Machine-learning estimates, not calculations

formula; method; remark; result
B27-TiB(101) on top of cubic Nb3Sn(100); estimated r²SCAN+rVV10; -; ideal work of separation (W_sep) 4.2 J/m^2
cubic HfN(100) on top of hexagonal MoC(10-10); estimated r²SCAN+rVV10; -; ideal work of separation (W_sep) 3.6 J/m^2
cubic ScPt(110) on top of cubic Fe(110); estimated r²SCAN+rVV10; -; ideal work of separation (W_sep) 3.6 J/m^2
Zr(0001) on Nb2O5(100) (B-type pentoxide structure); estimated r²SCAN+rVV10; this method failed a lab check: a work of adhesion's change between two substrates; separation work 4.3 J/m^2
Ni(111) on B-ended NbB2(0001) (aluminium diboride structure); estimated r²SCAN+rVV10; this method has passed no lab check, and failed one on pairs that react; separation work 4.7 J/m^2
cubic TmAu(110) on top of cubic BaSnO3(110); estimated r²SCAN+rVV10; this method failed a lab check: work of separation; ideal work of separation (W_sep) 2.6 J/m^2
cubic Co2MnSi(111) on top of hcp Os(0001); estimated r²SCAN+rVV10; -; ideal work of separation (W_sep) 4.7 J/m^2
Pnma BaCu2Se2(100) on R-3m RbLuSe2(0001); estimated r²SCAN+rVV10; -; ideal work of separation (W_sep) 0.4 J/m^2
hexagonal Be(0001) on top of trigonal Pr2O2S(01-11); estimated r²SCAN+rVV10; this method failed a lab check: work of separation; ideal work of separation (W_sep) 1.2 J/m^2
Pm-3n Mo3Ga(111) on P63mc CdS(10-10); estimated r²SCAN+rVV10; this method failed a lab check: work of separation; ideal work of separation (W_sep) 2.1 J/m^2
monoclinic Sr2B2O5(001) on top of zinc-blende AlSb(110); estimated r²SCAN+rVV10; -; ideal work of separation (W_sep) 0.7 J/m^2
cubic VN(100) on top of cubic MnO(100); estimated r²SCAN+rVV10; this method failed a lab check: work of separation; ideal work of separation (W_sep) 1.4 J/m^2